# Machine-learning estimates for real and hypothetical materials (not first-principles results)

At the ML-r²SCAN+rVV10 with HSE06 band edges level, C2/c SrGeO3(10-1) on C2/m SrBi2O4(100) shows a valence offset (film less substrate) of -1.99 eV.
According to ML-r²SCAN+rVV10 with HSE06 band edges, ZrMo₂O₈(111̄)/MgAl₂O₄(100) has a valence offset (film less substrate) of 0.05 eV.
According to ML-r²SCAN+rVV10 with HSE06 band edges, SrY₂O₄(001)/RbLuS₂(101̄4) has a valence offset (film less substrate) of -1.52 eV.
According to ML-r²SCAN+rVV10 with HSE06 band edges, CuInSe₂(110)/Bi₂Sn₂O₇(110) has a valence offset (film less substrate) of 2.11 eV.
According to ML-r²SCAN+rVV10 with HSE06 band edges, Mg₂NF(001)/Si(100), lattice match 2 has a valence offset (film less substrate) of -1.83 eV.
At the ML-r²SCAN+rVV10 with HSE06 band edges level, YNiBi(110)/hexagonal FeS₂(0001) shows a valence offset (film less substrate) of 0.95 eV.
At the ML-r²SCAN+rVV10 with HSE06 band edges level, TiS₃(101)/GaAs(100), lattice match 2 shows a valence offset (film less substrate) of -0.46 eV.
According to ML-r²SCAN+rVV10 with HSE06 band edges, MgSc₂S₄(110)/Er₂O₂Se(0001) (remark: 4f levels left out) has a valence offset (film less substrate) of -1.28 eV.
At the ML-r²SCAN+rVV10 with HSE06 band edges level, Fm-3m KI(100) on P4mm BaTiO3(100) shows a valence offset (film less substrate) of 1.49 eV.
At the ML-r²SCAN+rVV10 with HSE06 band edges level, Pn-3m SiC2N4(100) on P63mc ZnO(10-10) shows a valence offset (film less substrate) of -0.03 eV.
According to ML-r²SCAN+rVV10 with HSE06 band edges, Pbam PbZrO3(001) on I-42d CuPN2(100) has a valence offset (film less substrate) of -1.04 eV.
At the ML-r²SCAN+rVV10 with HSE06 band edges level, AlN(101̄0)/ThO₂(110) shows a valence offset (film less substrate) of 1.56 eV.
According to ML-r²SCAN+rVV10 with HSE06 band edges, SrP(101̄0)/Bi₂TeO₆(010) has a valence offset (film less substrate) of 2.25 eV.
At the ML-r²SCAN+rVV10 with HSE06 band edges level, Pnnm CaCl2(010) on Pnma CaSnO3(010) shows a valence offset (film less substrate) of 0.39 eV.
At the ML-r²SCAN+rVV10 with HSE06 band edges level, LiCoO₂(0001)/tetragonal BaTiO₃(100), lattice match 3 shows a valence offset (film less substrate) of 0.53 eV.
At the ML-r²SCAN+rVV10 with HSE06 band edges level, AlInP₂(112) [zincblende (110)]/AlInAs₂(100) [zincblende (110)] shows a valence offset (film less substrate) of -0.48 eV.